# Machine-learning estimates for real and hypothetical materials (not calculations)

ML-r2SCAN predicts that Pr2O2Se (P-3m1, no. 164) has an average electron effective mass of 0.6 m_e. ML-HSE06 predicts that Ba3Al2O6 (P3, no. 143) has an ion-clamped dielectric constant of 3.1. ML-r2SCAN+rVV10 predicts that Sr3Mn2Ga9Fe (Cmcm, no. 63) has a shear modulus of 41 GPa. ML-r2SCAN+rVV10 with HSE06 band edges gives R-3m SrSn2As2(0001) on Fm-3m LiF(100) (remark: this method failed a lab check) an electron barrier height of 5.4 eV. ML-r2SCAN predicts that the (021) Y3Zr28In4Si4 surface (C2221, no. 20) has an E_surf of 1.7 J/m^2. ML-r2SCAN predicts that YIr3Sn2 (Pmmn) has a B_0 of 161 GPa. an ML model of a learned potential predicts that amorphous gallium tantalum oxynitride (Ta/(Ga+Ta) = 0.1, N/(N+O) = 0.3) has a mass density ρ_m of 4.9 g/cm3. an ML model of a dielectric-dependent hybrid with spin–orbit coupling gives the La0.5Y0.5Al0.25In0.75O3–LaGaxSc1−xO3 (x = 0.5) heterointerface on a (001) K0.5Na0.5Nb0.5Sb0.5O3 substrate (remark: this method failed a lab check) a band offset CBM(LaGa0.5Sc0.5O3) − CBM(La0.5Y0.5Al0.25In0.75O3) of 1.2 eV. ML-r2SCAN+rVV10 gives the (100) Be6AlGaHgTe10S4 surface (C2/c, no. 15) an E_surf of 0.3 J/m^2. ML-r2SCAN+rVV10 gives InP5 (Pmc21, no. 26) (T = 300 K) an isotopically pure lattice thermal conductivity of 2.2 W/m-K. ML-r2SCAN+D3 gives amorphous Sb8As10S82 (remark: a learned potential made the glass) a predicted band gap (tail states excluded) of 1.9 eV. ML-HSE06 with spin–orbit coupling gives the InAs1−xPx (x = 0.6875)–Al0.375Ga0.625As0.5625Sb0.4375 heterointerface on a (001) InP substrate (remark: this method failed a lab check) a band offset VBM(InAs0.3125P0.6875) − VBM(Al0.375Ga0.625As0.5625Sb0.4375) of -0.4 eV.